BiV in contact with a-Al₂O₃ by ML-r2SCAN (remark: a learned potential made the glass; this method failed a lab check) -> eWF 4.36 eV
monolayer BiOBr in contact with TiTe₂ by ML-r2SCAN+rVV10 with HSE06 band edges (remark: this method failed a lab check) -> n-type barrier height 0.13 eV
HfZnCu11Pt2Rh [P4/nmm], (001) surface by ML-r2SCAN -> meta-GGA (r2SCAN) adsorption energy for *O 0.53 eV
non-crystalline germanium-arsenic-selenium (27 at.% Ge, 28 at.% As and 45 at.% Se) by ML-r2SCAN+rVV10 (remark: a learned potential made the glass) -> energy of formation from the elements -0.08 eV atom⁻¹
junction between PbTiO₃ and K₀.₅Na₀.₅Ta₀.₂₅Nb₀.₇₅O₃, coherently strained to (001)-oriented NdGaO₃ by an ML model of a dielectric-dependent hybrid + spin-orbit coupling (remark: this method failed a lab check) -> electron barrier from PbTiO₃ into K₀.₅Na₀.₅Ta₀.₂₅Nb₀.₇₅O₃ -0.35 eV
MoO₂(001) (P4₂/mnm)/As₂Se₃(010) (P2₁/c) by ML-r2SCAN+rVV10 with HSE06 band edges (remark: this method failed a lab check) -> n-type barrier height 0.84 eV
V2C3O11 [P-1], at 300 K by ML-r2SCAN+rVV10 -> isotopically pure κ_ph 2.45 W m-1 K-1
LaBr₂ [P6₃/mmc, hexagonal] by ML-HSE06 -> optical dielectric constant 5.75
amorphous Si47Ta28Y25 oxynitride with 17% N by ML-r2SCAN (remark: a learned potential made the glass) -> form. energy -2.79 eV atom⁻¹
Dy₂Zn₂In(112) surface [P4/mbm, tetragonal] by an ML model of the study of adsorption in HSE06+D4 (starting from r2SCAN's structures) -> adsorption energy of sulfur from HSE06 with the D4 dispersion correction -3.19 eV
NbSi on amorphous ZrO2 by ML-r2SCAN (remark: a learned potential made the glass) -> unrelaxed W_sep 1.82 J m-2
LaV₃Se₃(11-21) surface [P6₃/m, hexagonal] by ML-RPBE -> ΔE_S (RPBE) -2.08 eV
CdZnS₂ [P-4m2, tetragonal], neutral vacancy on the sulfur sublattice, μ_S at the S-rich limit by ML-HSE06 -> defect formation enthalpy ΔH_f 3.00 eV
LaGa₂Co₈Ir₂ [P4/mmm, tetragonal] by ML-r2SCAN -> estimated band gap E_g 0.00 eV
Na(110)/NaTaO₃(001) (orthorhombic perovskite structure) stack by ML-r2SCAN+rVV10 with HSE06 band edges -> n-type barrier height -0.21 eV
non-crystalline antimony-tellurium-selenium (25 at.% Sb, 11 at.% Te and 64 at.% Se) by ML-r2SCAN with HSE06's shift (remark: a learned potential made the glass; this method failed a lab check) -> estimated Tauc gap energy E_T 1.02 eV
Er₃Si₅/BAs(110) interface by ML-r2SCAN -> interface energy 0.16 J m-2
CoSi/β-Ga₂O₃(001) interface by ML-r2SCAN with HSE06 band edges (remark: this method failed a lab check) -> n-type barrier height 0.49 eV
LiLuMg₂Cd₄Te₈ [P3m1, trigonal], Cdᵢ migration, ion charge: 1, path: the easiest by ML-r2SCAN on a learned potential's paths -> migration barrier E_m 0.44 eV
Ag2CdGeTe4 [Pmn21] by ML-r2SCAN (remark: without LO-TO splitting) -> ω_max(Γ) 217 1/cm
BaNbO₃(110) (Pm-3m)/Sb₂TeSe₂(0001) (R3m) by ML-r2SCAN+rVV10 with HSE06 band edges (remark: this method failed a lab check) -> n-type barrier height -0.51 eV
F-43m GaP(111)B on R3m MoS2(0001) by ML-r2SCAN+rVV10 with HSE06 band edges -> hole barrier from GaP into MoS₂ 0.71 eV
LiYS₂ [R-3m, rhombohedral] by ML-r2SCAN (remark: without LO-TO splitting) -> ω_max(Γ) 318 1/cm
Cr solute in Cu at 900 K by ML-r2SCAN -> free energy of grain boundary segregation -0.30 eV
Mn₂(SO₄)₃ [P-1, triclinic] by ML-r2SCAN+U -> shear modulus G 27.8 GPa
amorphous Al68Mg23Si9 oxide by ML-HSE06 (remark: a learned potential made the glass) -> estimated energy gap including band tails 5.07 eV
Cd₆Si₃Te₈S₄(110) surface [I-4, tetragonal], from the bulk band edges by ML-HSE06 -> ionization potential (IP) 6.02 eV
CuAlN2 [I-42d], Al and Cu on each other's sites, charge: 0 by ML-r2SCAN -> defect formation energy E_form of a closely spaced antisite pair 0.36 eV
Cd2GaO2N [Cmc21] by ML-HSE06 -> optical dielectric constant 4.96
amorphous Hf45Nb23Si17Al15 oxide by ML-r2SCAN+rVV10 (remark: a learned potential made the glass) -> energy of formation from the elements -3.30 eV atom⁻¹
P-6m2 WN(10-10) on P4/nmm ZrSiSe(001) by ML-r2SCAN+rVV10 (remark: this method failed a lab check) -> work of separation per unit area 0.43 J m-2
ScV2O4 [R3m] by ML-HSE06, on the structure from r2SCAN+U+rVV10 -> optical dielectric constant 5.98